Surrogate-model predictions

film of HoHg(111) on SrBi2O4(100) / surrogate r2SCAN+rVV10 (remark: this method failed a lab check: work of separation) / work of separation: 1.61 J/m²
film of TbHg(111) on Na3OCl(100) / surrogate r2SCAN+rVV10 (remark: this method failed a lab check: work of separation) / work of separation: 1.76 J/m²
Pd(001)–ReO3(110) interface / surrogate r2SCAN+rVV10 (remark: this method has passed no lab check, and failed one on pairs that react) / work of separation: 0.9 J/m²
film of Nb(110) on Ba2MgWO6(110) / surrogate r2SCAN+rVV10 (remark: this method failed a lab check: work of separation) / work of separation: 1.89 J/m²
film of MoP(10-10) on Ni2Si(100) / surrogate r2SCAN+rVV10 / work of separation: 3.43 J/m²
film of Li2AgSb(110) on NdPdBi(110) / surrogate r2SCAN+rVV10 / work of separation: 1.67 J/m²
film of CoSn2(100) on Ti2GaN(0001) / surrogate r2SCAN+rVV10 / work of separation: 3.02 J/m²
P63/mcm Hf5Si3(0001) on P-3m1 HfTe2(0001) / surrogate r2SCAN+rVV10 / work of separation: 1.57 J/m²